According to ML-r²SCAN+rVV10 with HSE06 band edges, the Sc₂S₃(001)/SrCaGe(001) heterointerface has a valence offset (film less substrate) of -1.68 eV.

According to ML-RPBE, the (011) surface plane of PdMn₃ (Pnma) has an adsorption energy of H by RPBE of -0.40 eV.

According to ML-r²SCAN+rVV10, Cs₃NaY₂Ta₆Br₂₄ (P1̄) has a hole mass of 8.0 m_e.

At the ML-DFT-r2SCAN level, HfPd₃/AlGaAs₂(110) shows an interface energy of 1.10 J/m².

According to ML-r²SCAN+rVV10 with HSE06 band edges, Mo(110) on MgCO3(10−14) (calcite structure) has an electron barrier of 2.32 eV.

At the ML-DFT-HSE06 level, Si_{Ga} in ordered Ga₁.₅Al₀.₅O₃ (P1̄) (remark: further charges may be stable) shows a transition level above valence band (+1/0) of 4.70 eV.

At the ML-DFT-r2SCAN level, YCuSn₂ (Cmcm) shows a plasma frequency of 3.64 eV.

According to ML-DFT-r2SCAN, the amorphous HfO₂–NbSr interface (remark: a learned potential made the glass) has a unrelaxed work of separation of 2.55 J/m².

According to ML-DFT-r2SCAN, Hf2Ga3 on AlN(10-10) has an interface energy of 2.06 J/m².

At the ML-DFT-r2SCAN level, Sn₇TiO₁₆ (I4₁32) (remark: without LO-TO splitting) shows a top optical phonon of 758 cm-1.

At the ML-r²SCAN+rVV10 level, the (101̄0) surface plane of Cd₃BeS₄ (P6₃mc) shows an ionization energy of 6.28 eV.

At the ML-DFT-r2SCAN level, Mn2RhPt (P4/mmm) shows a shear modulus of 94 GPa.